Neural-network predictions for real and hypothetical materials.

According to ML-HSE06 hybrid DFT, Ga3Lu2Sr3N7 (No. 2) has an estimated bandgap energy of 2.84 eV. According to ML-r2SCAN meta-GGA, Hf17Si8C9 (No. 194) (remark: without LO-TO splitting) has a top zone-centre optical mode of 663 cm^-1. According to ML-HSE06 hybrid DFT, germanium incorporated on the phosphorus sublattice (GeP) in AlZnPSe (No. 160) (remark: further charges may be stable) has an ε(0/-1) − E_v of 0.87 eV. At the ML-BEEF-vdW, on RPBE's structures level, the (100) facet of AlZn11Sc (No. 44) shows an energy of adsorption E_ad of nitrogen at the BEEF-vdW level of -0.74 eV. According to ML-r2SCAN+rVV10, AgBiSnTe3 (P21/m) has an estimated bandgap energy of 0.71 eV. According to ML-r2SCAN meta-GGA, Mo3Pd2Ti (No. 123) has a G of 79 GPa. According to ML-HSE06+SOC, the In0.8125Al0.0625Ga0.125Sb/In0.25Al0.75As0.1875Sb0.8125 heterojunction, coherently strained to (001)-oriented In0.125Al0.875Sb (remark: this method failed a lab check) has a valence band discontinuity ΔE_v (positive if higher in In0.8125Al0.0625Ga0.125Sb) of 0.52 eV. At the ML-r2SCAN meta-GGA level, CsBa2Nb3O10 (P21/m) shows an effective mass of electrons of 0.61 m_0. At the ML-r2SCAN+rVV10 level, the (010) surface of CaCuScTe3 (Cmcm) shows a specific surface energy of 0.53 J m-2. According to ML-r2SCAN meta-GGA, amorphous Si76Al11B10Ti3 oxide (remark: a learned potential made the glass) has a static k value of 4.10. At the ML-r2SCAN+rVV10 level, Ge34H26O4 (No. 19) shows a m_h* of 1.21 m_0. According to ML-r2SCAN meta-GGA, Pd in dilute solid solution in In (No. 139) has a solution enthalpy referenced to the pure solute element of -0.47 eV. At the ML-r2SCAN meta-GGA level, YFe2Cu8Ge3Pd15 (No. 1) shows an enthalpy of formation of -0.28 eV per atom. At the ML-r2SCAN meta-GGA level, P in dilute solid solution in Ir (No. 225) shows a solution enthalpy referenced to the pure solute element of 1.24 eV. At the ML-r2SCAN meta-GGA level, Ga5NiO8 (No. 216) (remark: without LO-TO splitting) shows a top zone-centre optical mode of 677 cm^-1. At the ML-PBE0 level, Na6Cs5As4I9Cl14 (No. 7) shows an enthalpy of formation of -1.27 eV per atom. At the ML-r2SCAN+rVV10 level, La2Si2O7(001) with a HfB2(0001) overlayer (remark: this method failed a lab check) shows a work of interfacial separation of 1.93 J m-2. At the ML-r2SCAN meta-GGA level, Na4MgZnH16N8 (P21/c) shows an effective mass of electrons of 0.49 m_0. According to ML-HSE06 hybrid DFT, the (031) facet of CdCrPSe4 (No. 44) (from the bulk band edges) has a valence band maximum below the vacuum level of 5.81 eV. According to ML-r2SCAN meta-GGA, a-Al2O3 with a crystalline Al3W metal gate (remark: a learned potential made the glass; this method failed a lab check) has a WF_eff of 3.78 eV. According to ML-r2SCAN with hybrid band edges, an a-Ti0.6Ba0.4O1.6/Si stack (remark: a learned potential made the glass; this method failed a lab check) has a conduction band offset (Ti0.6Ba0.4O1.6 relative to Si) of 1.10 eV. At the ML-r2SCAN+rVV10 level, two-layer InCl(OH)2 (bulk space group 62) (remark: this method failed a lab check) shows an interlayer separation energy of 0.529 J m-2. According to ML-r2SCAN meta-GGA, LuB3F12 (No. 176) has a bulk modulus B_0 of 23.5 GPa. According to ML-r2SCAN meta-GGA, Zr26Pd21Cu5Sc26 (I4/mmm) has an estimated bandgap energy of 0.00 eV. At the ML-r2SCAN meta-GGA level, Ga31AsN32 (No. 221) shows an estimated bandgap energy of 0.00 eV. At the ML-r2SCAN+rVV10 level, the Li(110)/ThO2(111) (fluorite structure) interface (remark: this method failed a lab check) shows a work of separation (WoS) of 0.81 J m-2. According to ML-r2SCAN meta-GGA, the (11-20) facet of CdCN2 (No. 166) (from the bulk band edges) has a valence band maximum below the vacuum level of 5.13 eV. At the ML-r2SCAN meta-GGA level, Bi2Pd9Mg (No. 143) shows an enthalpy of formation of -0.32 eV per atom. According to ML-r2SCAN meta-GGA, the (-111) facet of MnCuLa2O6 (No. 2) (from the bulk band edges) has a valence band maximum below the vacuum level of 5.42 eV. According to ML-r2SCAN meta-GGA, the (010) surface of NaAsS2 (C2/c) has a valence band maximum below the vacuum level of 5.19 eV. According to ML-r2SCAN meta-GGA, H2SbPuO6 (No. 225) has an effective mass of electrons of 6.7 m_0. At the ML-r2SCAN+rVV10 level, GeTeS4 (No. 1) shows an estimated bandgap energy of 1.76 eV.